# Surrogate-model predictions for possibly hypothetical materials (not simulated directly)

- CaCd₇SnHgTe₁₁ (space group No. 62): ML-r²SCAN+rVV10 hole effective mass 0.9 m_0
- Cs4TlSbCl12 (space group P-1): ML-r²SCAN+rVV10 hole effective mass 6 m_0
- C₇H₆O₄N₃S₂Br (space group No. 1): ML-r²SCAN+rVV10 hole effective mass 7 m_0
- C13H16N4O7 (space group P-1): ML-r²SCAN+rVV10 hole effective mass 12 m_0
- Sr2GeO4 (space group Pnma): ML-r²SCAN hole effective mass 4 m_0
- TlSr₂DySe₄ (space group No. 10): ML-r²SCAN+rVV10 hole effective mass 0.4 m_0
- CsBiZnTe₃ (space group No. 63): ML-r²SCAN+rVV10 hole effective mass 0.5 m_0
- C₁₀H₅F₃N₄S (space group No. 2): ML-r²SCAN+rVV10 hole effective mass 7 m_0
- WSe₆BrCl₆ (space group No. 132): ML-r²SCAN+U+rVV10 hole effective mass 4 m_0
- SrAlGaSnS₅ (space group No. 2): ML-r²SCAN+rVV10 hole effective mass 0.9 m_0
- KRbSr2P2 (space group I-4): ML-r²SCAN+rVV10 hole effective mass 3.0 m_0
- BeCdO₂ (space group No. 156): ML-r²SCAN+rVV10 hole effective mass 1.7 m_0
- NaRb2AgI4 (space group Pnn2): ML-r²SCAN+rVV10 hole effective mass 2.1 m_0
- ZnMn₆O₇ (space group No. 146): ML-r²SCAN+U hole effective mass 4 m_0
- KLiPuS₃ (space group No. 63): ML-r²SCAN hole effective mass 2.2 m_0
- CsCoF6 (space group P-1): ML-r²SCAN+U hole effective mass 13 m_0